Output of a DFT surrogate for real and hypothetical materials (not calculations):

ML-r2SCAN with hybrid band edges run on interface between amorphous Ti0.9Be0.1O1.9 and GaN (remark: a learned potential made the glass; this method failed a lab check) finished: CBO (insulator relative to the semiconductor) = 0.6 eV
ML-r2SCAN+rVV10 run on Ge0.27Si0.44Se0.29 glass (remark: a learned potential made the glass) finished: formation energy E_f = 0.0 eV/atom